# Output of a DFT surrogate for possibly hypothetical materials

Formula; Symmetry; System; Functional; Remark; Result
HfS₂ monolayer on a NbC(100) electrode; -; -; ML-r²SCAN+rVV10 with HSE06 band edges; this method failed a lab check; n-SBH 0.25 eV
Ag2Ga2Te3S; C2; (112) surface; ML-DFT-r2SCAN; -; γ_surf 0.33 J m-2
BeCr₂Te₄ (beryllium chromium telluride); Fd3̄m; (111) face; ML-DFT-r2SCAN; -; γ_surf 0.60 J m-2
CaYAu3; Cmcm; (010) surface; ML-DFT-r2SCAN; -; γ_surf 0.84 J m-2
Ru₃Ni–a-SiO₂ interface; -; -; ML-DFT-r2SCAN; "a learned potential made the glass; this method failed a lab check"; effective work function 4.41 eV
ordered Sr₀.₅Ba₀.₅Bi; I4/mmm; (105) face; ML-r²SCAN+rVV10; -; E_vac − E_F 3.22 eV
Tm-Cu-Ag-In compound TmCuAgIn; F4̄3m; -; ML-DFT-r2SCAN; 4f levels left out; estimated electronic band gap 0.00 eV
Rb3AlPb4; Pmmn; (100) surface, from the bulk band edges; ML-DFT-HSE06; -; VBM depth below vacuum 3.13 eV
amorphous silicon aluminum yttrium oxynitride (Al/(Si+Al+Y) = 0.36, Y/(Si+Al+Y) = 0.06, N/(N+O) = 0.2); -; -; ML-DFT-HSE06; a learned potential made the glass; estimated E_gap (incl. tail states) 4.73 eV
MoSi₂N₄ monolayer on an As(0001) electrode; -; -; ML-r²SCAN+rVV10; -; ideal work of separation (unrelaxed) 0.26 J m-2
CaYBiSe₄ (calcium yttrium bismuth selenide); P2/m; for T = 300 K; ML-r²SCAN+rVV10; -; κ_L (isotopically pure) 3.4 W m-1 K-1
Ta₀.₇₁Nb₀.₁₈Si₀.₁₁ amorphous alloy; -; -; ML-DFT-r2SCAN; "a learned potential made the glass; the modulus is about 15% above a fully relaxed glass's"; Young's modulus of elasticity 153 GPa
Fe₁₄W₅O₃₆ (iron tungsten oxide); C2; (511̄) face; ML-DFT-r2SCAN; -; γ_surf 0.77 J m-2
InP0.5625Sb0.4375/In0.25Al0.75As0.5Sb0.5 on In0.625Al0.375As(001); -; -; ML-HSE06+SOC; this method failed a lab check; valence-band edge of InP₀.₅₆₂₅Sb₀.₄₃₇₅ above that of In₀.₂₅Al₀.₇₅As₀.₅Sb₀.₅ 0.28 eV
Li₃FeSiTeC₁₂; P3̄m1; neutral point defect Va_C, carbon-rich environment; ML-DFT-r2SCAN; -; ΔE_f 2.99 eV
Fe₃Si/diamond(110) contact; -; -; ML-DFT-r2SCAN; -; interfacial energy γ 4.59 J m-2
a-Ge₀.₀₈Si₀.₁₄Se₀.₆₄S₀.₁₄; -; -; an ML model of a learned potential; -; density 3.29 g/cm^3
TiN/Ge(100) contact; -; -; ML-r²SCAN with HSE06 band edges; this method failed a lab check; n-SBH 0.71 eV
RbGdO (rubidium gadolinium oxide); I2₁3; -; ML-DFT-r2SCAN; -; estimated electronic band gap 0.00 eV
Sr₆Zn₅P (strontium zinc phosphide); Immm; -; ML-DFT-r2SCAN; -; estimated electronic band gap 0.00 eV
Sr₂Ce₂O₅ (strontium cerium oxide); Cmm2; -; ML-DFT-r2SCAN; -; formation energy from the elements -3.33 eV atom⁻¹
a-Bi₀.₇₃C₀.₂₄H₀.₀₃ (density 2.205 g/cm³); -; -; ML-r²SCAN+rVV10; a learned potential made the glass; formation energy 0.18 eV atom⁻¹
AgNb₀.₅Ta₀.₅O₃/LaIn₀.₅Al₀.₅O₃ interface, (001) orientation, at the in-plane lattice constant of SrHf₀.₂₅Ti₀.₇₅O₃; -; -; an ML model of a dielectric-dependent hybrid+SOC; this method failed a lab check; valence-band edge of AgTa₀.₅Nb₀.₅O₃ above that of LaAl₀.₅In₀.₅O₃ 0.91 eV
Ir(111) on SrO-ended SrTiO3(001) (cubic perovskite structure); -; -; ML-r²SCAN+rVV10 with HSE06 band edges; -; n-SBH 1.84 eV
Ge(110) (Fd3̄m)/PtP₂(110) (Pa3̄) heterointerface, lattice match 2; -; -; ML-r²SCAN+rVV10 with HSE06 band edges; -; valence-band edge of Ge above that of PtP₂ 0.76 eV
CaGe₀.₅Sn₀.₅O₃/KTaO₃ interface, (001) orientation, at the in-plane lattice constant of NdGaO₃; -; -; an ML model of a dielectric-dependent hybrid+SOC; this method failed a lab check; valence-band edge of CaSn₀.₅Ge₀.₅O₃ above that of KTaO₃ -0.31 eV
crystalline MoWC₂–a-HfO₂ interface, interfacial oxygen 2 nm⁻²; -; -; ML-DFT-r2SCAN; "a learned potential made the glass; this method failed a lab check"; effective work function 4.89 eV
β-Ga₁.₂₅Al₀.₇₅O₃/β-AlGaO₃ interface, (2̄01) orientation, at the in-plane lattice constant of β-Al₀.₅Ga₁.₅O₃; -; -; an ML model of a dielectric-dependent hybrid+SOC; this method failed a lab check; valence-band edge of β-Al₀.₇₅Ga₁.₂₅O₃ above that of β-AlGaO₃ 0.08 eV
R-3m CdCN2(11-20) on C2/c Li3TaO4(001); -; -; ML-r²SCAN+rVV10; this method failed a lab check; separation work 0.92 J m-2
MnFeSe₄ (manganese iron selenide); C2/m; -; ML-r²SCAN+rVV10; -; ħω_p 2.76 eV
Pd-Sc-Ag compound PdScAg; P222₁; -; ML-DFT-r2SCAN; -; ħω_p 3.41 eV
In(110) (I4/mmm)/La₂O₃(0001) (P3̄m1) interface; -; -; ML-r²SCAN+rVV10; this method failed a lab check; separation work 0.56 J m-2